Surrogate-model predictions

Sr on the In site paired with a In vacancy [-4] in InP [F-43m] (zinc-blende) was studied in ML-r2SCAN, where its rate-limiting migration barrier equals 2.01 eV.
Within surrogate HSE06, a complex of a Cl interstitial and an extra, interstitial Cr atom in alpha-BeO is found to have a binding energy (positive if they attract) (Cl_i(-1) + Cr_i(0) → Cl_i–Cr_i(-1)) of 1.44 eV.
Substitutional Br on the O sublattice next to a N interstitial in bixbyite In2O3 was studied in surrogate HSE06 (remark: shallow levels aren't counted), where its +1/0 charge-state transition energy above the VBM equals 1.6 eV.
Ti occupying one Hf site with the Mn_i defect as its nearest neighbour in m-HfO2 was studied in ML-HSE06, where its binding energy (positive if they attract) (Ti_Hf(0) + Mn_i(0) → Ti_Hf–Mn_i(0)) equals 0.69 eV.
Within surrogate HSE06, one Cl atom in place of a host O atom next to a single Se atom replacing O in β-Ga2O3 is found to have a binding energy for all-neutral constituents of 0.04 eV.
A complex of substitutional I on the As sublattice and Si replacing a B atom in cubic BAs [F-43m] was studied in surrogate HSE06, where its binding energy when E_F lies at the conduction band's bottom equals 0.32 eV.
Within surrogate HSE06, the Li_i-N_i pair in 4H-SiC is found to have a binding energy in the neutral charge state of 3.03 eV.
Mobile interstitial I carrying total charge -1 in fluorite CaF2 was studied in surrogate HSE06, where its rate-limiting migration barrier equals 0.86 eV.